Estimated by a model fitted to DFT

ML-predicted HSE06 gives the (V_N + Sn_Al) complex in aluminum nitride (AlN) (remark: shallow levels aren't counted) a transition level above valence band (-2/-3) of 5.38 eV.
estimated HSE06 gives a vacancy of Ga next to a vacancy of Ga in β-Ga2O3 (C2/m) (remark: shallow levels aren't counted) a transition level above valence band (-2/-3) of 2.48 eV.
ML-HSE06 gives the (P_O + Mg_Zr) complex in monoclinic zirconia (No. 14) (remark: shallow levels aren't counted) a transition level above valence band (+1/-3) of 3.21 eV.
ML-HSE06 gives the (Sr_Hf + Re_Hf) complex in monoclinic hafnium oxide (remark: shallow levels aren't counted) a transition level above valence band (-2/-3) of 5.3 eV.
ML-predicted HSE06 predicts that the (O_Ti + La_Ti) complex in rutile titanium dioxide (remark: shallow levels aren't counted) has a transition level above valence band (-2/-3) of 2.72 eV.
ML-predicted HSE06 predicts that the (V_Al + Ca_Al) complex in theta-alumina (remark: shallow levels aren't counted) has a transition level above valence band (-2/-3) of 2.42 eV.
estimated HSE06 gives the (Nᵢ + Cuᵢ) complex in low quartz (silica) (remark: shallow levels aren't counted) a transition level above valence band (+3/+2) of 0.06 eV.
ML-estimated HSE06 predicts that the (Beᵢ + W_Hf) complex in monoclinic HZO (HfZrO₄) (No. 7) (ordered alloy structure) (remark: shallow levels aren't counted) has a transition level above valence band (+4/+3) of 2.87 eV.
estimated HSE06 gives the (V_Si + Y_C) complex in 4H-silicon carbide (No. 186) (remark: shallow levels aren't counted) a transition level above valence band (+2/+1) of 0.46 eV.
ML-predicted HSE06 gives the (Coᵢ + V_In) complex in monoclinic IGZO (InGaZnO₄) (No. 10) (ordered alloy structure) (remark: shallow levels aren't counted) a transition level above valence band (+1/0) of 0.83 eV.
ML-HSE06 gives the (Ti_Ge + Cd_Ge) complex in α-quartz germanium dioxide (No. 152) (remark: shallow levels aren't counted) a transition level above valence band (+2/+1) of 0.15 eV.
estimated HSE06 gives the (Feᵢ + Te_O) complex in rutile tin dioxide (No. 136) (remark: shallow levels aren't counted) a transition level above valence band (+2/+1) of 1.99 eV.